Surrogate-model predictions for possibly hypothetical materials (not calculations).

Task: estimate the ML-r²SCANh result for TiCd$_4$Ag$_8$PdPt$_2$S$_{16}$ (P$\bar{1}$).
Answer: predicted band gap in the presence of spin-orbit coupling 0.77 eV

Q: What does ML-r2SCAN meta-GGA give for LaBi$_2$InO$_6$ (lanthanum bismuth indium oxide) (P2$_1$/c)?
A: The predicted band gap in the presence of spin-orbit coupling is 2.89 eV.

Task: estimate the ML-r²SCAN+rVV10 result for NaIn5I6 (C2/m).
Answer: predicted band gap in the presence of spin-orbit coupling 1.36 eV

Q: What does ML-r²SCAN+rVV10 give for C$_{18}$H$_{14}$N$_4$O$_2$ (P$\bar{1}$)?
A: The predicted band gap in the presence of spin-orbit coupling is 2.65 eV.

Q: What does ML-r²SCAN+rVV10 give for Ca2In18Bi7PtAu3 (R3)?
A: The predicted band gap in the presence of spin-orbit coupling is 0.00 eV.

Task: estimate the ML-r²SCAN+U result for MnTa$_3$(VO$_4$)$_6$ (P1).
Answer: predicted band gap in the presence of spin-orbit coupling 1.24 eV

Task: estimate the ML-GW (G0W0@r²SCAN) result for C$_6$H$_4$Ag$_2$N$_4$ (P2$_1$/c).
Answer: predicted band gap in the presence of spin-orbit coupling 4.23 eV

Task: estimate the ML-r²SCAN+rVV10 result for Pr$_3$Bi$_2$S (praseodymium bismuth sulfide) (P$\bar{3}$m1) (remark: 4f levels left out).
Answer: predicted band gap in the presence of spin-orbit coupling 0.00 eV

Task: estimate the ML-HSEsol result for Sr2Sn (Pnma).
Answer: predicted band gap in the presence of spin-orbit coupling 0.49 eV

Q: What does ML-r2SCAN meta-GGA give for Mg3Rh2Pt (P4/mmm)?
A: The predicted band gap in the presence of spin-orbit coupling is 0.00 eV.

Q: What does ML-GW (G0W0@r²SCAN) give for MgCoAs2O7 (P41212)?
A: The predicted band gap in the presence of spin-orbit coupling is 4.10 eV.

Q: What does ML-r²SCAN+U give for Pb$_3$Mn$_3$(MoO$_6$)(AsO$_4$)$_2$ (P3$_1$)?
A: The predicted band gap in the presence of spin-orbit coupling is 2.15 eV.

Task: estimate the ML-HSE06+D3 result for Ag$_9$CuSc$_4$H$_{24}$ (silver copper scandium hydride) (R$\bar{3}$).
Answer: predicted band gap in the presence of spin-orbit coupling 2.01 eV

Q: What does ML-r2SCAN meta-GGA give for the Fe-Ir-Cr compound Fe$_3$IrCr$_8$ (Ia$\bar{3}$)?
A: The predicted band gap in the presence of spin-orbit coupling is 0.00 eV.

Task: estimate the ML-r²SCAN+rVV10 result for LaFe$_9$Si$_3$Te$_{15}$ (P4/m).
Answer: predicted band gap in the presence of spin-orbit coupling 0.05 eV

Task: estimate the ML-r2SCAN meta-GGA result for Bi4Mo2O11 (P-1).
Answer: predicted band gap in the presence of spin-orbit coupling 0.70 eV